Approximate values from a learned model for materials that may not exist (not calculations)

Calculations on Ag2FeNbK2O8 [#9] with ML-HSE06 yield a predicted band gap of 1.58 eV.
With ML-HSE06, we obtain for HgK2GeSe4 [#121] a predicted band gap of 2.28 eV.
Calculations on H23C23N3Cl2O4 [#143] with ML-HSE06 yield a predicted band gap of 3.72 eV.
With ML-HSE06, we obtain for WFeS4 [P42/m] a predicted band gap of 1.35 eV.
With ML-HSE06, we obtain for CuRhLiSi [#216] a predicted band gap of 0.00 eV.
With ML-HSE06, we obtain for RbNa2KH4 [#63] a predicted band gap of 4.43 eV.
Calculations on Sc3Na3TeSe8 [#166] with ML-HSE06 yield a predicted band gap of 1.88 eV.
With ML-GW (G0W0 from r²SCAN), we obtain for AlTiCN [P3m1] a predicted band gap of 1.24 eV.
Calculations on MoZn3N4 [#26] with ML-HSE06 yield a predicted band gap of 3.10 eV.
With ML-HSE06, we obtain for MgBiO3 [#148] a predicted band gap of 1.46 eV.
Calculations on Bi2CuMnTe5 [Cmc21] with ML-HSE06 yield a predicted band gap of 0.00 eV.
Calculations on Na21Rb3Sb8O32 [#13] with ML-HSE06 yield a predicted band gap of 3.76 eV.